Predictions of a model fitted to DFT for possibly hypothetical materials (not first-principles results).

ML-DFT (r2SCAN) gives tetragonal Sr2CuGe2O7 [P-421m] an electronic permittivity of 3.3. ML-hybrid DFT (HSE06) gives orthorhombic TlNpSnBr6 [Pban] an electronic permittivity of 4.2. ML-hybrid DFT (HSE06) gives tetragonal AgCaAsO4 [I-4] an electronic permittivity of 2.9. ML-DFT (r2SCAN) gives tetragonal As4MoO5 [I-4] an electronic permittivity by r2SCAN of 4.9.